Estimates for ideal, clean interfaces

cubic YPd3(100) with a cubic LaSe(100) overlayer | estimated r2SCAN+rVV10 | separation work 2.49 J m-2
tetragonal Sn(110) with a cubic Fe4N(110) overlayer | estimated r2SCAN+rVV10 | separation work 2.33 J m-2
orthorhombic Pd3B(001) with a cubic TiN(100) overlayer | estimated r2SCAN+rVV10 | separation work 2.07 J m-2
Fm-3m Ir(111) on P21/m Zn3Mo2O9(001) | estimated r2SCAN+rVV10 (remark: this method failed a lab check: work of separation) | separation work 1.26 J m-2
trigonal CaMg2Bi2(10-11) with a hexagonal Ta2GaC(0001) overlayer | estimated r2SCAN+rVV10 (remark: this method failed a lab check: work of separation) | separation work 1.76 J m-2
Cmcm HfGe2(010) on R-3 Y6WO12(10-11) | estimated r2SCAN+rVV10 (remark: this method failed a lab check: work of separation) | separation work 1.55 J m-2
monoclinic TaAs2(20-1) with a tetragonal Ta3B2(111) overlayer | estimated r2SCAN+rVV10 | separation work 3.77 J m-2
cubic LaSn3(110) with a fcc Cu(111) overlayer | estimated r2SCAN+rVV10 | separation work 1.96 J m-2
L10 NbIr(101) with a cubic VN(100) overlayer | estimated r2SCAN+rVV10 | separation work 3.29 J m-2
P63/mmc Hf3Al3C5(0001) on P42/mnm MgH2(110) | estimated r2SCAN+rVV10 (remark: this method failed a lab check: work of separation) | separation work 1.59 J m-2
tetragonal MnF2(101) with a trigonal CaMg2Bi2(10-11) overlayer | estimated r2SCAN+rVV10 | separation work 0.85 J m-2
orthorhombic SrCO3(001) with an α-Cr2O3(0001) overlayer | estimated r2SCAN+rVV10 | separation work 1.05 J m-2